Machine-learning estimates, not calculations

## RuP<sub>2</sub> (101) covered by cubic GeTe (100)
ML-r²SCAN+rVV10 results
W<sub>sep</sub>: 1.6 J/m2